Surrogate-model predictions

At the ML-estimated HSE06 level, the Cl_Si-Ga_C pair in 3C-SiC shows a binding energy of the neutral pair of 3.13 eV.
At the ML-r2SCAN level, interstitially diffusing I in the +1 charge state in TiO2 (P42/mnm) (rutile) shows a migration barrier of 1.09 eV.
At the ML-estimated HSE06 level, Be on the Ga sublattice next to Cl at a site normally held by N in wurtzite GaN shows a binding energy (Fermi level at mid-gap) of 1.99 eV.
According to ML-HSE06, substitutional Zr on the Si site directly beside one Se atom in place of a host O atom in α-quartz SiO2 has a Fermi-level-dependent binding energy at mid-gap of 0.14 eV.